Wherever a method is named below, the value is a machine-learned estimate of what it would give, not a calculation or measurement. Some random noise has been added.

System: interstitial Cr next to interstitial Hf in wurtzite ZnO (P63mc); functional: estimated hybrid DFT (HSE06); binding energy (positive if they attract) (between neutral defects): 0.6 eV.
The estimated DFT (r2SCAN) data give the segregation energy (minimum dopant energy over interface sites minus its energy within the semiconductor) for Ga occupying one Ge site at the interface between Sc3Si5 and Ge(001) (remark: an idealized interface) as about -0.8 eV.
Checked the estimated DFT (r2SCAN) dopant segregation energy (best interface site relative to the semiconductor interior, negative if the interface is preferred) for one C atom in place of a host Si atom located at the Si(001)/LaCu2 boundary (remark: an idealized interface) and got -1.1 eV.
The pairing energy (positive = bound) for neutral defects for the Hf-Zr pair (Hf(Ga)–Zr(i)) in zinc-blende GaP, according to estimated hybrid DFT (HSE06), is 0.8 eV.
Our estimated DFT (r2SCAN) estimate of the segregation energy for Bi on the Ge sublattice sitting between the Nb3Ge (A15) film and the Ge(110) surface (remark: an idealized interface) is -1.2 eV.
The predicted interfacial dopant segregation energy for S substituting for Ge placed at the Pt5Ga3 (relaxed from COD 1523253)-on-Ge(001) interface (remark: an idealized interface), using estimated DFT (r2SCAN), is about -2.0 eV.
Density functional theory with estimated hybrid DFT (HSE06) puts the pairing energy (energy cost of separating the pair) for neutral pair from neutral constituents for a vacancy of O next to interstitial Pd in anatase TiO2 (I41/amd) at 1.4 eV.
Checked the estimated hybrid DFT (HSE06) binding energy of the complex (positive if bound) for neutral pair from neutral constituents for Re on Ge's site next to Ta on Ge's site in diamond-cubic Ge (Fd-3m) and got 1.94 eV.
For an In-site vacancy adjacent to interstitial Fe in CuAu-type In₀.₅Ga₀.₅As (an ordered alloy), we find the estimated hybrid DFT (HSE06) association energy for neutral pair from neutral constituents (positive = bound) to be about 3.4 eV.
In the case of the interface between Pd(111) and Pt-terminated delafossite-structured PtCoO2(0001) containing H at a coverage of 0.86 ML (remark: not checked against measurements), the interfacial work of separation from estimated DFT (r2SCAN) is 2.0 J m-2.
The estimated DFT (r2SCAN) data give the interface segregation energy (referenced to the dopant inside the semiconductor, negative if the best interface site attracts it) for the EuSi2/Si(001) interface with substitutional Bi (remark: an idealized interface) as about -1.78 eV.
Applied to the Si_O–P_Hf center in monoclinic ordered Hf₀.₅Zr₀.₅O₂ (#7, ordered alloy phase), estimated hybrid DFT (HSE06) gives the binding energy for neutral defects (energy cost of separating the pair) as about 5.6 eV.
[estimated DFT (r2SCAN)] The bulk-to-interface transfer energy (dopant energy at the best interface site minus that in the semiconductor) for an interstitial Cr atom in the interfacial region of GdSi2/Si(001) (remark: an idealized interface) is -2.2 eV.
According to estimated DFT (r2SCAN), the segregation energy per dopant atom for Se occupying one Si site sitting between the Be5Au film and the Si(110) surface (remark: an idealized interface) equals -2.4 eV.
The estimated DFT (r2SCAN) result for the segregation energy (energy change on moving the dopant from inside the semiconductor to its most stable interface site) of one Be atom in place of a host Ge atom sitting between the ZrSi2 film and the Ge(111) surface (remark: an idealized interface) is about -1.0 eV.
Estimated hybrid DFT (HSE06) puts the complex binding energy (neutral pair from neutral constituents, energy released on pairing) for the yttrium–hafnium complex (Y_Ge–Hfᵢ) in zinc-blende Si₀.₅Ge₀.₅ (an ordered alloy) at 2.4 eV.
